Estimated by a model fitted to DFT

Calculations on Pm-3m TmTl(100) on I4/m Hf5Te4(110) with surrogate r²SCAN+rVV10 yield a work per unit area to separate the interface into two free surfaces of 1.76 J m-2.

Calculations on P63/mmc Pm(0001) on Pmmn Cu3Al(001) with surrogate r²SCAN+rVV10 yield a work per unit area to separate the interface into two free surfaces of 2.85 J m-2.

Calculations on P6/mmm HfB2(11-20) on a Pm-3m ZrIr3(110) substrate with surrogate r²SCAN+rVV10 yield a work per unit area to separate the interface into two free surfaces of 5.53 J m-2.

Calculations on R-3m RbLuSe2(10-14) on a Fd-3m C(111) substrate with surrogate r²SCAN+rVV10 yield a work per unit area to separate the interface into two free surfaces of 1.11 J m-2.

Calculations on Pm-3m ErMg(100) on P63/mmc Ti(10-10) with surrogate r²SCAN+rVV10 yield a work per unit area to separate the interface into two free surfaces of 2.83 J m-2.

Calculations on Cmcm TaB(010) on Cmcm ScSi(111) with surrogate r²SCAN+rVV10 yield a work per unit area to separate the interface into two free surfaces of 3.95 J m-2.

With surrogate r²SCAN+rVV10, we obtain for P63/mmc Be(0001) on I-42d AgAlSe2(110) (remark: this method failed a lab check: work of separation) a work per unit area to separate the interface into two free surfaces of 0.81 J m-2.

Calculations on Pm-3m PdCu3(111) on a R-3m Ti8C5(01-12) substrate with surrogate r²SCAN+rVV10 yield a work per unit area to separate the interface into two free surfaces of 3.09 J m-2.

Calculations on C2/m Nb6C5(021) on a P6_3/mmc RhTe(10-10) substrate with surrogate r²SCAN+rVV10 yield a work per unit area to separate the interface into two free surfaces of 1.75 J m-2.

Calculations on P2_13 FeSi(100) on a Fm-3m PbTe(100) substrate with surrogate r²SCAN+rVV10 yield a work per unit area to separate the interface into two free surfaces of 1.64 J m-2.

Calculations on R-3m Sb(0001) on a P6_3/mmc LaSeF(0001) substrate with surrogate r²SCAN+rVV10 (remark: this method failed a lab check: work of separation) yield a work per unit area to separate the interface into two free surfaces of 0.41 J m-2.

Calculations on Fm-3m LiBr(100) on a P4/nmm BiOCl(001) substrate with surrogate r²SCAN+rVV10 yield a work per unit area to separate the interface into two free surfaces of 0.4 J m-2.

Calculations on I4/mcm Zr2Ni(101) on an Im-3m Ra(100) substrate with surrogate r²SCAN+rVV10 yield a work per unit area to separate the interface into two free surfaces of 1.25 J m-2.

With surrogate r²SCAN+rVV10, we obtain for Fm-3m LuS(100) on an Im-3m K(100) substrate a work per unit area to separate the interface into two free surfaces of 0.3 J m-2.

Calculations on I4/mmm TaNi2(112) on a Fm-3m InTe(110) substrate with surrogate r²SCAN+rVV10 yield a work per unit area to separate the interface into two free surfaces of 2.39 J m-2.

With surrogate r²SCAN+rVV10, we obtain for Pnma TiB(001) on P4/mbm Nb3Si2(100) a work per unit area to separate the interface into two free surfaces of 4.06 J m-2.